Machine-learning estimates, not calculations

1. HfW2 (100) [Fd-3m] with a Na (100) [Im-3m] overlayer: ML-r2SCAN+rVV10 work of separation (WoS) 1.62 J/m2
2. LaPb3 (100) [Pm-3m] with a TiW (100) [Fd-3m] [bcc (100)] overlayer: ML-r2SCAN+rVV10 work of separation (WoS) 2.32 J/m2
3. Co (0001) [P63/mmc] with an YGe (010) [Cmcm] overlayer: ML-r2SCAN+rVV10 work of separation (WoS) 3.22 J/m2
4. Pb2O3 (10-2) [P21/c] with a Pd (100) [Fm-3m] overlayer: ML-r2SCAN+rVV10 (remark: this method failed a lab check: work of separation) work of separation (WoS) 1.65 J/m2